Rough figures, taken from calculations and perturbed at random

Mobile interstitial Co in the 0 charge state in bulk hexagonal BN (unpaired electrons: 1) was studied in approximate HSE06, where its migration barrier (within the (0 0 1) plane) equals 0.46 eV.